Estimates, from a fitted model

For each compound: ML-estimated linear thermal expansion coefficient [10⁻⁶/K]; ML-estimated volume per atom [Å³]; ML-estimated ΔH_f [eV atom⁻¹]; ML-estimated highest phonon frequency [cm⁻¹]; ML-estimated thermal conductivity λ [W/(m K)]
NaGeVO₅: 11.7, 12.02, -2.23, 978, 3.31
cubic manganese zinc oxide Mn₀.₉₃Zn₀.₀₇O (space group Fm3̄m, No. 225): 12.4, 11.11, -1.98, 392, 5.2
Eu6Se2O15: 10.0, 13.63, -2.67, 767, 3.50
Rb₄Be₃In₂Ga₂O₁₁: 12.0, 14.06, -2.28, 887, 2.53
B2GeH5: 27.5, 10.91, -0.01, 2622, 3.69
Rb4Si23: 9.0, 20.6, -0.08, 496, 12.4
KLa(MoS₄)₂: 17.5, 25.4, -1.05, 502, 1.35
triclinic BaCu₂P₂O₈ (space group P1, No. 1): 10.6, 12.82, -2.30, 1174, 2.52
strontium osmium oxide Sr₂Os₂O₇: 7.8, 12.95, -2.01, 736, 3.45
Ti₃.₅₅Ir₀.₄₅ intermetallic: 9.6, 16.71, -0.26, 305, 6.6
Sc0.02SiRh1.98O5: 6.4, 10.67, -1.73, 938, 8.1
calcium disulfide: 15.0, 21.5, -1.64, 480, 3.46
manganese niobium aluminum carbide MnNbAlC: 10.2, 12.70, -0.38, 639, 19.7